crystal	space group	case	theory	remark	result
amorphous Zr0.45B0.36Ta0.12W0.07	-	-	ML-r2SCAN	a learned potential made the glass	density ρ 8.3 g/cm^3
CrNiRh6	P4/mmm, #123	Ni–Cr exchange defect, charge: 0	ML-r2SCAN	-	close anti-site pair energy 0.0 eV
P4_2/mnm CoF2(110) grown on I4_1/amd Sn(101)	-	-	ML-r²SCAN+rVV10	this method failed a lab check	work of separation 0.8 J m⁻²
Ni(001) bonded to cubic perovskite-structured KMgF3(110)	-	-	ML-r²SCAN+rVV10 with HSE06 band edges	-	electron Schottky barrier 3.4 eV
V3Ir on Ga2AsP(001)	-	-	ML-r²SCAN with HSE06 band edges	this method failed a lab check	electron Schottky barrier 1.0 eV
β-AlGaO3/β-Al0.75Ga1.25O3 on β-Al1.5In0.25Ga0.25O3(010)	-	-	an ML model of a dielectric-dependent hybrid with spin–orbit coupling	this method failed a lab check	CBM of the second layer relative to the first layer -0.3 eV
Au(N3)2	Fddd, #70	H_i center	ML-HSE06	further charges may be stable	E(0/+) - E_VBM 1.2 eV
FeInIrO6	P-31c, #163	-	ML-HSE06	-	high-frequency dielectric constant ε_∞ 9
MnBiAlSe4	I-4	at 300 K	ML-r²SCAN+rVV10	-	k_L (no isotope scattering) 1.6 W m-1 K-1
BaCuNbS4	I-4	S on Nb's site	ML-HSE06	further charges may be stable	E(0/+) - E_VBM 0.8 eV
Ba2Sn3Sb	Fmmm, #69	-	ML-r2SCAN	-	plasma frequency 3.4 eV
LiBe2InTe4	I-4	-	ML-r²SCAN+rVV10	-	predicted energy gap 1.8 eV
Li4CaS	P4/nmm, #129	(001) surface plane	ML-r2SCAN	-	surface energy σ 0.4 J m⁻²
CuAu(101) bonded to orthorhombic perovskite-structured CaTiO3(100)	-	-	ML-r²SCAN+rVV10 with HSE06 band edges	-	electron Schottky barrier 0.4 eV
NiFe2F6	P4_2/mnm, #136	T/K = 300	ML-r²SCAN+U	-	k_L (no isotope scattering) 9 W m-1 K-1
WAs2O5	P2_1, #4	-	ML-HSEsol	-	enthalpy of formation -1.5 eV atom⁻¹